Surrogate-model predictions

Crystal & System & Theory & Pair binding energy (isolated defects minus complex) for neutral pair from neutral constituents [eV] \\
\hline
zinc blende ZnTe & defect pair of an arsenic substitutional on zinc and a niobium substitutional on zinc & surrogate HSE & 0.7 \\
β-Ga$_2$O$_3$ & defect pair of a tin substitutional on gallium and a vanadium interstitial defect & estimated HSE & 0.07 \\